Machine-learning estimates, not calculations

[ML-r²SCAN+rVV10] CoPt(001)/Sr2Ta2O7(010) (remark: this method failed a lab check: work of separation): work of separation W_sep = 1.07 J/m2
[ML-r²SCAN+rVV10] Fd-3m Bi2Ru2O7(111) on R-3m Sb2Te2Se(0001) (remark: this method failed a lab check: work of separation): work of separation W_sep = 0.52 J/m2
[ML-r²SCAN+rVV10] Au(110)/Y2BiO2(101): work of separation W_sep = 1.42 J/m2
[ML-r²SCAN+rVV10] MoGe2(001)/Sc2C(01-11): work of separation W_sep = 3.81 J/m2
[ML-r²SCAN+rVV10] HfB12(111)/Ti3O(0001): work of separation W_sep = 8.7 J/m2
[ML-r²SCAN+rVV10] F-43m InAs(111)A on R-3c AlF3(0001): work of separation W_sep = 0.58 J/m2
[ML-r²SCAN+rVV10] ZrRu(110)/YPt2(110): work of separation W_sep = 3.36 J/m2
[ML-r²SCAN+rVV10] HoTl(111)/ScSe(100): work of separation W_sep = 1.16 J/m2
[ML-r²SCAN+rVV10] V(100)/Cu2ZnSnS4(100) (remark: this method failed a lab check: work of separation): work of separation W_sep = 3.69 J/m2
[ML-r²SCAN+rVV10] LaBi(100)/Ti5Se4(100): work of separation W_sep = 0.68 J/m2
[ML-r²SCAN+rVV10] MgV2O6(001)/SiGe(110): work of separation W_sep = 0.76 J/m2
[ML-r²SCAN+rVV10] HfO2(111) (baddeleyite type) covered by K(110) (remark: this method failed a lab check: a work of adhesion's change between two substrates): work of separation W_sep = 0.6 J/m2
[ML-r²SCAN+rVV10] R-3m Bi4Se3(0001) on P6/mmm NbAu2(10-11): work of separation W_sep = 1.21 J/m2
[ML-r²SCAN+rVV10] Fm-3m YP(100) on Pnma NdScO3(001) (remark: this method failed a lab check: work of separation): work of separation W_sep = 1.16 J/m2
[ML-r²SCAN+rVV10] Y2C(0001)/SrTl(111): work of separation W_sep = 1.64 J/m2
[ML-r²SCAN+rVV10] Im-3m Mo(110) on Cmce Bi2TeO6(010) (remark: this method failed a lab check: work of separation): work of separation W_sep = 3.51 J/m2
[ML-r²SCAN+rVV10] P4mm BaTiO3(100) on Pm-3m KMgH3(110): work of separation W_sep = 1.26 J/m2
[ML-r²SCAN+rVV10] YMg(111)/PbTe(100) (remark: this method failed a lab check: work of separation): work of separation W_sep = 1.88 J/m2
[ML-r²SCAN+rVV10] KBr(100)/MgO(100): work of separation W_sep = 0.27 J/m2
[ML-r²SCAN+rVV10] Au(111)/NbB(010): work of separation W_sep = 3.62 J/m2
[ML-r²SCAN+rVV10] ScPdSb(100)/Ge(100): work of separation W_sep = 1.6 J/m2
[ML-r²SCAN+rVV10] CoSn2(101)/FeNi3(110): work of separation W_sep = 3.03 J/m2
[ML-r²SCAN+rVV10] WSe2(0001)/La2Pd2O5(100): work of separation W_sep = 0.4 J/m2
[ML-r²SCAN+rVV10] Ge(111)/cubic ZrO2(110): work of separation W_sep = 1.18 J/m2